Neural-network predictions for real and hypothetical materials (not simulated directly)

Ga₂AsP (P4̄m2), Mn_Ga, in the growth limit that most favours this defect / ML-r²SCAN with HSE06 band edges (remark: further charges may be stable) / defect formation energy with E_F halfway between the VBM and CBM 0.4 eV
orthorhombic SrSnO₃(010)/B3 BeTe(100) heterostructure, fit 2 / ML-r²SCAN+rVV10 with HSE06 band edges / valence-band edge of the film above that of the substrate -2.8 eV
Na3SbO (P2/c), (210) surface / ML-r²SCAN+rVV10 / E_surf 0.5 J/m²
RbTl₂TaSe₄ (I4̄2m) / ML-HSE06 hybrid DFT / estimated band gap 2.8 eV